These calculated values have been blurred a little, so none is exact

With approximate HSE06, we obtain for P on Si's site next to Zr on Si's site in alpha-quartz SiO2 (space group P3221) (remark: the host may rearrange around P_Si–Zr_Si(-1)) a (-/+) defect level above the top of the valence band of 5.46 eV. Calculations on C on S's site next to a vacancy of S in 2H-WS2 (space group P63/mmc) with approximate HSE06 yield a binding energy E_b for C_{S}× + V_{S}× ⇌ (C_{S}-V_{S})× (energy released on pairing) of 1.2 eV. Calculations on Si on Al's site next to a vacancy of Al in wurtzite AlN (space group P63mc) with approximate HSE06 (remark: v_Al can rearrange into a lower defect) yield a binding energy E_b for neutral pair from neutral constituents (energy released on pairing) of 4.8 eV. Calculations on F on O's site next to Si on Al's site in rhombohedral LaAlO3 (space group R-3c) with approximate HSE06 yield a binding energy E_b for neutral pair from neutral constituents (energy released on pairing) of -0.96 eV.